ML estimates for real and hypothetical materials (not simulated directly)

amorphous W43Ge37Nb20 oxide by ML-r2SCAN with HSE06's shift (remark: a learned potential made the glass; this method failed a lab check) -> predicted optical band gap (Tauc) 4.2 eV
non-crystalline Si0.67Al0.33OxNy (N/(N+O) = 0.26) by ML-r2SCAN with HSE06's shift (remark: a learned potential made the glass; this method failed a lab check) -> predicted optical band gap (Tauc) 5.7 eV